Surrogate-model predictions

zinc-blende GaAs, As on Ga's site next to a vacancy of As / ML-predicted HSE06 (remark: shallow levels aren't counted) / ε(+1/0) − E_V: 0.9 eV